Rough figures, taken from calculations and perturbed at random.

For the conduction band offset of TlF with respect to GaN of the TlF (100)/cubic GaN (110) interface, approximate r2SCAN+rVV10 with HSE06 band edges yields 0.3 eV.
Method: approximate r2SCAN (VASP, relaxed); property: E_seg relative to the bulk; structure: Se for Si in plane 5 (site 2, with 3 Ge and 1 Si as neighbours) at a contact of amorphous Ti0.33(Si,Ge)0.67 on Si0.5Ge0.5, sample 4; value: about -0.24 eV.
For the ZrSiO4 (100)/MoSe2 (0001) interface, the valence band offset of ZrSiO4 with respect to MoSe2 at the approximate r2SCAN+rVV10 with HSE06 band edges level of theory is -3.4 eV.
Estimated trap level E_t − E_v (2+/+) for Zr at the Hf position next to the Cu interstitial in monoclinic hafnium oxide (P2_1/c, no. 14) (approximate hybrid DFT (HSE06)): about 2.2 eV.
Approximate r2SCAN (VASP, relaxed) predicts the ΔSBH for electrons for the Se impurity on the Si site surrounded by 6 Ti and 1 Si (site 20) in the amorphous layer of an a-Ti0.50(Si,Ge)0.50/Si0.5Ge0.5 contact (wide sample 9) to be -0.06 eV.
